Estimates, from a fitted model

# ML-estimated thermal expansion coefficient [10⁻⁶/K]; ML-estimated rigidity [GPa]; ML-estimated θ_D [kelvin]; ML-estimated energy of formation [eV per atom]; ML-estimated volume per atom [Å³]
Sr7W4O19 = 11.6 56 377 -2.91 13.4
CdAgSb = 21.5 17.4 166 -0.06 23
Yb<sub>0.98</sub>Nd<sub>0.02</sub>VO<sub>4</sub> (I4<sub>1</sub>/amd, No. 141) = 5.2 55 422 -3.14 12.9
Er<sub>3</sub>Ni<sub>3</sub>W<sub>4</sub>C<sub>8</sub> = 6.9 108 414 -0.33 12.0
Ti<sub>3</sub>GeSi<sub>2</sub> = 10.1 95 589 -0.75 15.2
KLuO = 24.6 19.8 225 -1.95 25
In<sub>4</sub>Pd<sub>3</sub>O<sub>12</sub> = 8.9 76 424 -1.20 11.2
Eu<sub>2</sub>SiO<sub>5</sub> = 7.5 56 399 -3.44 13.4
KCeO<sub>2</sub> = 14.4 42.2 361 -3.04 17.8
CeTiO<sub>4</sub> = 8.0 72 480 -3.55 12.3
Cs<sub>3</sub>Sr<sub>2</sub>Br<sub>7</sub> = 35.3 7.5 135 -2.31 41
NdAlB<sub>4</sub> = 7.9 134 730 -0.54 11.0
SiSeO<sub>4</sub> (I4<sub>1</sub>/amd, No. 141) = 16.6 40.2 447 -1.93 12.5
Y<sub>2</sub>Pt<sub>3</sub> = 11.2 51 241 -1.09 19.8
neodymium pyrogermanate = 8.2 56 435 -2.90 13.3
Cd(CS)2 = 13.5 11.9 214 0.03 19.1
As<sub>3</sub>CuNi<sub>2</sub> = 13.6 45.4 308 -0.26 14.8
Ti<sub>3</sub>OsC<sub>2</sub> = 7.3 133 548 -0.79 12.0
Fe<sub>1.88</sub>Hf<sub>0.12</sub>N<sub>0.91</sub> = 14.7 80 464 -0.22 10.3
V<sub>11</sub>Se<sub>4</sub> = 9.9 89 465 -0.48 13.8
NiAu<sub>2</sub> = 14.1 43.2 221 0.03 14.9
Rb<sub>2</sub>BaV<sub>4</sub>SiO<sub>14</sub> = 11.5 24.8 338 -2.64 16.4
Sc<sub>4</sub>SiC<sub>4</sub> (P6<sub>3</sub>mc, No. 186) = 9.0 94 687 -0.73 13.0
MgFeCoNi = 13.9 55 385 -0.10 12.9